According to ML-HSE06 + SOC, the Al0.125Ga0.875As/Zn0.25Cd0.3125Mg0.4375S0.75Se0.25 interface, strained to AlAs (001) has a predicted bandgap of the first layer of 1.43 eV.